Estimates, from a fitted model

# ML-estimated resistivity [μΩ cm]; ML-estimated bulk modulus [GPa]; ML-estimated thermal conductivity λ [W/(m K)]
EuFePO: 526 83 4.10
PdAs: 44 120 19.2
ErGa2Ni2C: 54 143 17.1
NiRh3: 8 243 95
Ta3W0.97Ru0.03: 23 221 37.9
CsOs2As2: 180 54 6.9
LaAl9Ni2: 26 93 30.4
HfZrTaTiC4: 42 246 25.5